Machine-learning estimates for known or invented materials (not first-principles results).

At the ML-DFT (r2SCAN) level, a (010)-oriented Ag5YSr2S6 surface (space group C2/m) (from the bulk band edges) shows a CBM depth below vacuum of 3.27 eV.

At the ML-hybrid DFT (HSE06) level, a (001)-oriented EuSi2Ag3AsS5 surface (space group P21) (from the bulk band edges) shows a CBM depth below vacuum of 3.43 eV.